- AgMg2AlTe4 [I-42m], point defect Mg(Al), optimal growth conditions for forming the defect: ML-r²SCAN+rVV10 with HSE06 band edges (remark: further charges may be stable) defect formation energy with E_F halfway between the VBM and CBM 0.11 eV